Surrogate-model predictions for materials that may not exist (not simulated directly).

Formula	Symmetry	System	Theory	Result
Ba4HfTi2O10	Cc, no. 9	300 K	ML-r2SCAN	isotopically pure κph 1.9 W m⁻¹ K⁻¹
SrCuAg2AsSe4	P2_1/m, no. 11	300 K	ML-r2SCAN+rVV10	isotopically pure κph 0.5 W m⁻¹ K⁻¹
CuCo4GaSe8	F-43m	at 300 K	ML-r2SCAN	isotopically pure κph 13 W m⁻¹ K⁻¹
MnZrSe3	P-31c, no. 163	300 K	ML-r2SCAN+rVV10	isotopically pure κph 1.7 W m⁻¹ K⁻¹
Zn3Ge4SeO10	I4/mcm, no. 140	300 K	ML-r2SCAN	isotopically pure κph 5 W m⁻¹ K⁻¹
ThZr2GeO8	C2, no. 5	300 K	ML-r2SCAN	isotopically pure κph 2.7 W m⁻¹ K⁻¹
B22P3S4	C2/m, no. 12	300 K	ML-r2SCAN	isotopically pure κph 89 W m⁻¹ K⁻¹
YMnInO5	Pbam, no. 55	300 K	ML-r2SCAN	isotopically pure κph 6 W m⁻¹ K⁻¹
FeV(AsO4)2F2	P-1, no. 2	300 K	ML-r2SCAN+U	isotopically pure κph 5 W m⁻¹ K⁻¹
SrZrO2S	P2/m, no. 10	temperature: 300	ML-r2SCAN	isotropic average of the lattice thermal conductivity tensor at 300 K without isotopic disorder (phonon Boltzmann equation, r2SCAN meta-GGA) 7 W m⁻¹ K⁻¹
Pr3Sc6P3O22	C222_1, no. 20	-	ML-r2SCAN	isotropic average of the lattice thermal conductivity tensor at 300 K without isotopic disorder (phonon Boltzmann equation, r2SCAN meta-GGA) 2.7 W m⁻¹ K⁻¹
MnAlCrS4	Imma, no. 74	300 K	ML-r2SCAN	isotopically pure κph 14 W m⁻¹ K⁻¹
K2In7Sn3Se7I15	P2_1/c, no. 14	-	ML-r2SCAN+rVV10	isotropic average of the lattice thermal conductivity tensor at 300 K without isotopic disorder (phonon Boltzmann equation, r2SCAN meta-GGA) 0.24 W m⁻¹ K⁻¹
Ra3Al2O6	R-3c, no. 167	-	ML-r2SCAN	isotropic average of the lattice thermal conductivity tensor at 300 K without isotopic disorder (phonon Boltzmann equation, r2SCAN meta-GGA) 1.2 W m⁻¹ K⁻¹
KNbN2	Pbca, no. 61	300 K	ML-r2SCAN	isotopically pure κph 1.4 W m⁻¹ K⁻¹
Fr2PdF4	C2/m, no. 12	300 K	ML-r2SCAN	isotopically pure κph 0.8 W m⁻¹ K⁻¹
ordered Mg0.375Zn0.3125Cd0.125Hg0.1875Se	I-42m, no. 121	300 K	ML-r2SCAN	isotopically pure κph 1.8 W m⁻¹ K⁻¹
Ac6MgH2Se2O17	P2_1/c, no. 14	300 K	ML-r2SCAN	isotopically pure κph 2.0 W m⁻¹ K⁻¹
Rb2Sr2Si5O13	P-1, no. 2	temperature: 300	ML-r2SCAN	isotropic average of the lattice thermal conductivity tensor at 300 K without isotopic disorder (phonon Boltzmann equation, r2SCAN meta-GGA) 1.3 W m⁻¹ K⁻¹
PdO2	Pnnm, no. 58	300 K	ML-r2SCAN	isotopically pure κph 73 W m⁻¹ K⁻¹
Mg4NF5	Immm, no. 71	300 K	ML-r2SCAN	isotopically pure κph 9 W m⁻¹ K⁻¹
ordered AlSb0.5P0.5	I-42d, no. 122	300 K	ML-r2SCAN+rVV10	isotopically pure κph 34 W m⁻¹ K⁻¹
Cu9Be4AuSi4B2Se20	I-4, no. 82	-	ML-r2SCAN	isotropic average of the lattice thermal conductivity tensor at 300 K without isotopic disorder (phonon Boltzmann equation, r2SCAN meta-GGA) 0.9 W m⁻¹ K⁻¹
Ac2DyH6Br3O6	P2_1/c, no. 14	300 K	ML-r2SCAN+rVV10	isotopically pure κph 1.4 W m⁻¹ K⁻¹